These calculated values have been blurred a little, so none is exact

3C-SiC in F-43m, O on C's site next to O on C's site
functional: approximate HSE06
binding energy, neutral complex from neutral partners: 0.62 eV

zinc-blende InP, O occupying one P site paired with the Se_P substitutional defect at nearest-neighbour distance
functional: approximate HSE06
remark: the host may rearrange around O_P–Se_P(0)
complex binding energy with E_F at the conduction band's bottom: 0.24 eV